These calculated values have been blurred a little, so none is exact

Task: estimate the approximate HSE06 result for the S_N–Nᵢ pair in aluminum nitride (remark: the host may rearrange around S_N–N_i(+2)).
Answer: (+1/+2) charge transition level above the VBM 1.35 eV